Machine-learning estimates, not calculations

According to ML-r²SCAN+rVV10, a film of tetragonal Ta₄N₅(001) on hexagonal Nb₃S₄(101̄0) has a work of separation per unit area of 2.2 J/m².
According to ML-r²SCAN+rVV10, a film of orthorhombic PtGe(001) on hexagonal Mg(0001) has a work of separation per unit area of 1.8 J/m².
At the ML-r²SCAN+rVV10 level, a film of skutterudite CoSb₃(110) on cubic TiPtSn(110) shows a work of separation per unit area of 2.5 J/m².
According to ML-r²SCAN+rVV10, a film of tetragonal Ti₅Si₄(001) on cubic RbBr(110) (remark: this method failed a lab check: work of separation) has a work of separation per unit area of 0.6 J/m².
At the ML-r²SCAN+rVV10 level, Au(001) on a litharge-structured PbO(001) substrate (remark: this method failed a lab check: a work of adhesion's change between two substrates) shows an interface separation energy of 0.9 J/m².
According to ML-r²SCAN+rVV10, a film of cubic LiCl(100) on orthorhombic PbZrO₃(001) has a work of separation per unit area of 0.8 J/m².
At the ML-r²SCAN+rVV10 level, a film of tetragonal Ti₅Si₄(100) on antifluorite Rh₂P(111) shows a work of separation per unit area of 3.8 J/m².
At the ML-r²SCAN+rVV10 level, a film of tetragonal Sn(101) on tetragonal Sr₂TiO₄(110) (remark: this method failed a lab check: work of separation) shows a work of separation per unit area of 0.6 J/m².
According to ML-r²SCAN+rVV10, a film of orthorhombic Y₃Ge₅(011) on B2 TbMg(100) has a work of separation per unit area of 2.3 J/m².
At the ML-r²SCAN+rVV10 level, a film of fcc Ag(100) on cubic BaNbO₃(110) shows a work of separation per unit area of 1 J/m².
According to ML-r²SCAN+rVV10, Fm-3m CoSi2(111) on P63/mcm Zr5Si3(10-11) has a work of separation per unit area of 3.3 J/m².
At the ML-r²SCAN+rVV10 level, a film of orthorhombic SiSe₂(110) on tetragonal TmOI(001) shows a work of separation per unit area of 0.2 J/m².
At the ML-r²SCAN+rVV10 level, a film of fcc Pt(111) on rhombohedral YOF(0001) (remark: this method failed a lab check: work of separation) shows a work of separation per unit area of 0.6 J/m².
According to ML-r²SCAN+rVV10, Rh(111) on a Mo-ended A15-structured Mo₃Si(110) substrate (remark: this method has passed no lab check, and failed one on pairs that react) has an interface separation energy of 5.2 J/m².
According to ML-r²SCAN+rVV10, a film of rock-salt ThP(100) on cubic CdS(100) (remark: this method failed a lab check: work of separation) has a work of separation per unit area of 1.4 J/m².
According to ML-r²SCAN+rVV10, a film of hexagonal Ru(101̄0) on cuprite Cu₂O(110) (remark: this method failed a lab check: work of separation) has a work of separation per unit area of 2.8 J/m².